According to ML-r²SCAN+rVV10, a-Sr–B–O–N (30.5 at.% Sr, 18.7 at.% B, 35.6 at.% O and 15.3 at.% N) (remark: a learned potential made the glass) has a volumetric mass density of 3.96 g/cc.
According to ML-r²SCAN+rVV10, a-La–Al–Hf–O (13.2 at.% La, 13.2 at.% Al, 11.3 at.% Hf and 62.3 at.% O) (remark: a learned potential made the glass) has a volumetric mass density of 6.34 g/cc.
According to ML-r²SCAN+rVV10, a-GeTeS (atomic ratio Ge:Te:S = 28:33:39) (remark: a learned potential made the glass) has a volumetric mass density of 4.03 g/cc.
At the ML-r²SCAN+rVV10 level, a-Mg–Si–B–O (17.4 at.% Mg, 14.6 at.% Si, 8.5 at.% B and 59.4 at.% O) (remark: a learned potential made the glass) shows a volumetric mass density of 2.61 g/cc.
At the ML-r²SCAN+rVV10 level, amorphous As18Ge9Se73 (remark: a learned potential made the glass) shows a volumetric mass density of 4.27 g/cc.
At the ML-r²SCAN+rVV10 level, a-Ge–Zn–W–O (15.9 at.% Ge, 14.5 at.% Zn, 5.8 at.% W and 63.8 at.% O) (remark: a learned potential made the glass) shows a volumetric mass density of 5.16 g/cc.
At the ML-r²SCAN+rVV10 level, amorphous Si76Co24 oxide (remark: a learned potential made the glass) shows a volumetric mass density of 2.64 g/cc.
At the ML-r²SCAN+rVV10 level, a-Ti–Nb–W–La–O (11.7 at.% Ti, 10.4 at.% Nb, 4.6 at.% W, 4 at.% La and 69.3 at.% O) (remark: a learned potential made the glass) shows a volumetric mass density of 4.88 g/cc.
According to ML-r²SCAN+rVV10, a-TiTaSeS (atomic ratio Ti:Ta:Se:S = 50:13:15:22) (remark: a learned potential made the glass) has a volumetric mass density of 6.44 g/cc.
At the ML-r²SCAN+rVV10 level, amorphous As43Zn29Sn14La14 oxide (remark: a learned potential made the glass) shows a volumetric mass density of 5.35 g/cc.
According to ML-DFT (r2SCAN), amorphous Hf87Si4Mg3Zr6 (remark: a learned potential made the glass) has a volumetric mass density of 12.73 g/cc.
According to ML-r²SCAN+rVV10, a-HfSbTe (atomic ratio Hf:Sb:Te = 33:36:31) (remark: a learned potential made the glass) has a volumetric mass density of 8.23 g/cc.
According to ML-r²SCAN+rVV10, amorphous Zr94Si6 oxide (remark: a learned potential made the glass) has a volumetric mass density of 5.34 g/cc.
At the ML-r²SCAN+rVV10 level, a-Si–Zn–W–In–O (13.2 at.% Si, 11.4 at.% Zn, 6.8 at.% W, 4.3 at.% In and 64.4 at.% O) (remark: a learned potential made the glass) shows a volumetric mass density of 4.66 g/cc.
According to ML-r²SCAN+rVV10, a-Zr–Hf–W–O (19.7 at.% Zr, 7.6 at.% Hf, 4.5 at.% W and 68.2 at.% O) (remark: a learned potential made the glass) has a volumetric mass density of 6.58 g/cc.
At the ML-r²SCAN+rVV10 level, amorphous In14Sn4Se82 (remark: a learned potential made the glass) shows a volumetric mass density of 4.82 g/cc.